Approximate values from a learned model for materials that may not exist.

- Sr₆Ca₅Sc₅Ru₄Pt₄ (P2₁/m): ML-DFT (r2SCAN) states at Fermi level 0.49 per eV per atom
- Ca₂PdP (P2₁/m): ML-DFT (r2SCAN) states at Fermi level 0.60 per eV per atom
- ZnBiSb (P1): ML-r²SCAN+rVV10 states at Fermi level 0.32 per eV per atom
- Ni₂AlSi₃ (C222₁): ML-DFT (r2SCAN) states at Fermi level 0.17 per eV per atom
- Hf2Pd2Au (P4/mbm): ML-DFT (r2SCAN) states at Fermi level 0.6 per eV per atom
- Mn₃BN (Pm3̄m): ML-DFT (r2SCAN) states at Fermi level 0.41 per eV per atom
- Hf₅Sb (P4/mmm): ML-DFT (r2SCAN) states at Fermi level 0.8 per eV per atom
- Hf₈Zn₉Co₃Sn₆As₂ (Pmm2): ML-DFT (r2SCAN) states at Fermi level 0.26 per eV per atom